README: all listed values are machine-learned estimates of what the stated method would give and should not be cited as calculations or measurements. Some random noise has been added.

For the Pt(001)/LiNbO3(11-20) (lithium niobate structure) stack with Zr at 7.3 atoms per nm² between the layers (remark: this method failed a lab check: a work of adhesion's change between two substrates), the relaxed adhesion energy (work per area to split the interface, minimized over which surface keeps the impurity) at the ML-estimated r2SCAN+rVV10 level of theory is 2.2 J/m2.
Our ML-estimated r2SCAN estimate of the work of separation (relaxed separated slabs minus the joined interface, per unit area, with the impurity on its preferred side) for the Sr(111)-on-CuAl2-type W2B(101) interface carrying Al at 2.5 atoms per nm² (remark: not checked against measurements) is 1.7 J/m2.
Our ML-estimated HSE06 estimate of the neutral-pair binding energy for a complex of a single Sb atom replacing O and Br substituting for O at nearest-neighbour separation in TiO2 (I41/amd) is 2.3 eV.
Estimated work of separation (relaxed separated slabs minus the joined interface, per unit area, with the impurity on its preferred side) for Ca(111) in contact with C-ended tungsten carbide-type WC(0001) across an interface containing B impurities at 9.5e14 cm⁻² (remark: not checked against measurements) (ML-estimated r2SCAN): about 2.6 J/m².
Result for the Pt(001)/rock salt-type KCl(110) boundary decorated with P at a dose of 1.2e15 cm^-2 (remark: not checked against measurements), ML-estimated r2SCAN level, relaxed separation work (lower of the values for leaving the impurity on the film or on the substrate): 0.2 J/m².
Property: relaxed work of separation (cost per unit area of detaching the film, with the impurity on the more favourable face); system: a layer of Rh(111) on a substrate of LiNbO3(11-20) (lithium niobate structure) with C at a dose of 2.4e14 cm^-2 sandwiched between them (remark: not checked against measurements); ML-estimated r2SCAN value: 0.7 J/m2.
[ML-estimated HSE06] The pair binding strength (energy by which the neutral pair lies below its separate neutral constituents) for B at a site normally held by Ge as a nearest neighbour of one Se atom in place of a host Ge atom in germanium is 1.2 eV.
Estimated binding energy (cost of moving the two defects far apart, all species neutral) for the 1NN complex of the B-on-Ge substitution with substitutional Mn on the Ge site in SiGe, ordered as zinc blende (the real alloy is random) (ML-estimated HSE06): 0.6 eV.
ML-estimated r2SCAN puts the relaxed adhesion energy (work per area to split the interface, minimized over which surface keeps the impurity) for the Sb(0001)/Sr-ended SrMoO3(001) (cubic perovskite structure) interface after the addition of H impurities at 6.4e14 cm⁻² (remark: not checked against measurements) at 0.1 J/m2.
Method: ML-estimated HSE06; property: neutral-pair binding energy (positive when the pair is more stable than its separate neutral parts); structure: the Sb_Ga substitutional defect adjacent to the N monovacancy in GaN; value: 2.2 eV.
With exchange and correlation described by ML-estimated r2SCAN, the relaxed separation energy per unit area for the Sn(100)/Si3N4(0001) (β-silicon nitride structure) interface with P at 1.12 monolayer coverage (remark: not checked against measurements) is 0.7 J/m².
The ML-estimated HSE06 data give the binding energy for the N_i defect with an extra Au atom between lattice sites as its nearest neighbour in silicon (remark: all defects neutral) as 1.4 eV.
We consider ZnTe (F-43m) in which the Zn monovacancy has captured interstitial Cu, for which the ML-estimated HSE06 pair binding strength (energy by which the neutral pair lies below its separate neutral constituents) is 3.7 eV.
The predicted interfacial work of separation for RuAl(110)/HfO2(210) (polar orthorhombic hafnia structure) with an amount of H equivalent to 0.83 ML between film and substrate (remark: this method failed a lab check: a work of adhesion's change between two substrates), using ML-estimated r2SCAN+rVV10, is 1.16 J/m2.
For the relaxed work of adhesion of the Ir(001)/Al2O3(0001) (corundum structure) stack with 9.4 atoms of O per square nanometre between the layers (remark: this method failed a lab check: a work of adhesion's change between two substrates), ML-estimated r2SCAN+rVV10 yields 1.3 J/m2.
The work of separation after relaxation for rhombohedral trifluoride-type AlF3(01-12) covered first with 2.8 atoms of F per square nanometre and then with Al3Sc(111) (remark: not checked against measurements), according to ML-estimated r2SCAN, is 0.8 J/m².
